These notes report only estimates from a machine-learned model of what the named methods would give, not calculations or measurements. Some random noise has been added.

We report the ML-r2SCAN bulk-to-interface segregation energy for Fe at an interstitial site at the boundary between SiGe(001) and a film of Eu (remark: an idealized interface) as -2.6 eV.
If ML-HSE06 is used for the defect in germanium made by adding an extra Mo atom between lattice sites to a dopant-vacancy complex of composition Te2V, the resulting trap binding energy (last interstitial only, all species neutral, positive if trapped) is about 1.8 eV.
For reference, the ML-HSE06 pairing energy (isolated neutral defects minus neutral pair, positive if bound) for the Ba-on-Ti substitution and interstitial Ta side by side in tetragonal SrTiO3 is about 4.9 eV.
If ML-HSE06 is used for a substitutional Hf atom paired with Ge occupying one Si site at nearest-neighbour distance in Si (Fd-3m), the resulting neutral binding energy (referenced to the two isolated neutral defects, positive if pairing is favoured) is 0.2 eV.
With exchange and correlation described by ML-r2SCAN, the separation energy per unit area (after relaxation, impurity kept on the side that minimizes the energy) for Au(111) on rock salt-type NaF(001) with 12.4 atoms of H per square nanometre where the two meet (remark: not checked against measurements) is 0.09 J/m².
What does ML-r2SCAN give for the best-site segregation energy of RuO2 on Si(110) with one Ru atom in an interstitial position at the interface (remark: an idealized interface)? -0.6 eV.
For the first-neighbour pair formed by Al at a site normally held by Sc and an interstitial B atom in Sc2O3 (Ia-3) (remark: all defects neutral), we find the ML-HSE06 pair binding energy to be 0.9 eV.
The short answer is that the ML-HSE06 binding energy (energy released when two neutral defects form a neutral pair) for a complex of Co at an interstitial site and a single Ru interstitial at nearest-neighbour separation in SiGe (F-43m) is 1.09 eV.
For Nb substituting for W and the Pt interstitial on neighbouring sites in bulk 2H-WSe2, ML-HSE06 gives the binding energy (separated minus paired, all defects neutral) as about 1.3 eV.
For reference, the ML-HSE06 pair binding energy (neutral charge states, negative if unbound) for a complex of a single C adatom and Sb occupying one S site at nearest-neighbour separation in monolayer WS2 is 0.0 eV.
